These calculated values have been blurred a little, so none is exact

1. zircon-type HfSiO₄, F_O-V_Si: approximate HSE06 hybrid DFT (remark: the host may rearrange around F_O–v_Si(+2); a lower state of F_O–v_Si(+2) may be missing; F_O–v_Si(+1) can rearrange into a lower defect; the host may rearrange around F_O–v_Si(+1); F_O–v_Si can rearrange into a lower defect) trap level Et − Ev (2+/+) 2.1 eV
2. α-Al2O3 in R-3c, C on O's site next to Cl on O's site: approximate HSE06 hybrid DFT (remark: C_O–Cl_O(+7) has rearranged away from the named sites; C_O–Cl_O(+7) may not be converged; C_O–Cl_O(+5) may not be converged; the host may rearrange around C_O–Cl_O(+5); the host may rearrange around C_O–Cl_O(+7)) trap level Et − Ev (7+/5+) 0.24 eV
3. ZnGaInO₄ in #10, Li_Zn-W_In, alloy with ordered site occupancy: approximate HSE06 hybrid DFT trap level Et − Ev (2+/+) 2.45 eV
4. α-quartz SiO2 in P3221, As on Si's site next to C on O's site: approximate HSE06 hybrid DFT (remark: As_Si–C_O(+4) may not be converged; As_Si–C_O can rearrange into a lower defect; the host may rearrange around As_Si–C_O(+2); the host may rearrange around As_Si–C_O(+4)) trap level Et − Ev (4+/2+) 0.36 eV
5. monoclinic ZrO₂ in #14, F_O-Fᵢ: approximate HSE06 hybrid DFT (remark: F_O–F_i(+2) can rearrange into a lower defect; F_O–F_i can rearrange into a lower defect) trap level Et − Ev (2+/+) 0.89 eV
6. 4H-SiC in P63mc, B on C's site next to interstitial F: approximate HSE06 hybrid DFT trap level Et − Ev (0/2−) 2.18 eV
7. C in #227, Al_C-Sn_C: approximate HSE06 hybrid DFT trap level Et − Ev (+/0) 3.41 eV
8. alpha-quartz GeO₂, Al_Ge-Si_Ge: approximate HSE06 hybrid DFT trap level Et − Ev (+/0) -0.06 eV